Machine-learning estimates, not calculations

At the estimated HSE06 level, the Re_Hf substitutional defect and Zr occupying one Hf site on neighbouring sites in polar orthorhombic HfO2 shows a neutral binding energy of 0.01 eV.

According to ML-estimated r2SCAN, interstitial Ga in the +3 charge state in ZrO2 (P42/nmc) (tetragonal) has a migration barrier of 1.89 eV.